Machine-learning estimates, not calculations

At the ML-predicted HSE06 level, the Pd_Si-Se_Si pair in silicon (remark: shallow levels aren't counted) shows a transition level for +2/+1 relative to the VBM of 0.26 eV.